At the ML-r2SCAN+rVV10 level, the CuAu(101)–MoSi2(001) interface (remark: this method failed a lab check) shows a work of separation of 2.78 J/m².

According to ML-r2SCAN+rVV10, Ca(001) on SiO2(001) (α-cristobalite structure) (remark: this method failed a lab check) has a work of separation of 2.51 J/m².

At the ML-r2SCAN+rVV10 level, Cd(0001) on Ti2N(111) (anti-rutile structure) (remark: this method failed a lab check) shows a work of separation of 1.70 J/m².

According to ML-r2SCAN+rVV10, the Mo(110)–WO3(−101) interface (remark: this method failed a lab check) has a work of separation of 1.69 J/m².

At the ML-r2SCAN+rVV10 level, the Sc(0001)–LaInO3(010) interface (remark: this method failed a lab check) shows a work of separation of 4.50 J/m².

At the ML-r2SCAN+rVV10 level, Ca(111) on TaC(001) (rock salt structure) (remark: this method failed a lab check) shows a work of separation of 1.74 J/m².

According to ML-r2SCAN+rVV10, the W(110)–Na2O(110) interface (remark: this method failed a lab check) has a work of separation of 1.71 J/m².

According to ML-r2SCAN+rVV10, the Ti(0001)–K-terminated KMgF3(001) interface (remark: this method failed a lab check) has a work of separation of 0.56 J/m².

According to ML-r2SCAN+rVV10, Rh(001) on WB(112) (α-MoB structure) (remark: this method failed a lab check) has a work of separation of 5.11 J/m².

According to ML-r2SCAN+rVV10, the Sb(0001)–Ti-terminated Ti2AlN(0001) interface (remark: this method failed a lab check) has a work of separation of 2.17 J/m².

According to ML-r2SCAN+rVV10, the AgMg(110)–VC(001) interface (remark: this method failed a lab check) has a work of separation of 1.70 J/m².

At the ML-r2SCAN+rVV10 level, the In(101)–La2O3(0001) interface (remark: this method failed a lab check) shows a work of separation of 0.62 J/m².